Estimates, from a fitted model

Columns: ML-estimated enthalpy of formation ΔH_f [eV/atom]; ML-estimated room-temperature thermal conductivity [W/(m K)]; ML-estimated Young's modulus [GPa]
Fe2Li2NdSn5 is -0.35 5.9 92
CsI3Zn is -1.21 0.410 14.8
Au2Cl3 is -0.27 0.92 15.8
HO5Sc3 is -3.42 5.8 187
Se7Si2Tm2 is -1.23 1.50 53
Br4I2K2Pd is -1.02 0.68 16.4
Br5Sb is -0.47 0.79 11.8
Au11Mg2 is -0.20 108 90
Sb4Ir is -0.33 6.2 140
O6PtRu2 is -0.93 38.8 253
TiGa2 is -0.44 27.4 177
GeIn is 0.03 16.5 52
Ge0.4O2Si0.6 is -2.69 7.2 87
P3Pt7 is -0.42 13.3 98
Ag5F14Tb3 (space group P4/mnc) is -2.87 0.91 54
FeNb2S6 (space group Pbcn) is -0.98 4.22 78
Nb2W (space group Pmn2_1) is -0.02 52 189
BSr is -0.22 11.9 50.0
CrTi is -0.04 33.2 126
La0.9Ni0.1 is -0.12 4.13 32.2
CeGa6Pt is -0.57 23.3 97
Cl5Li3Pb is -1.74 0.75 29.8
As3Pr5 is -1.29 4.40 87
Au5Rh2S7 is -0.24 3.79 71
RbSi3 is -0.08 3.90 48.2
P3Sc5 is -1.39 4.05 146
FOV is -2.92 5.8 157
Sn3Au is -0.11 28.5 49.5
Ti4Sb is -0.40 8.7 132
CaV2P2O11 is -2.63 2.78 134
AlN6 is 0.26 5.7 28.7
DyOs2 is -0.28 10.4 209